Estimates for ideal, clean interfaces

Pm-3m LaMg(100) on P6/mmm ScB2(10-11) by estimated r2SCAN+rVV10 => work per unit area to separate the interface into two free surfaces 2.14 J/m²
Pm-3m ZrRu(111) on Fm-3m ScSb(100) by estimated r2SCAN+rVV10 => work per unit area to separate the interface into two free surfaces 2.68 J/m²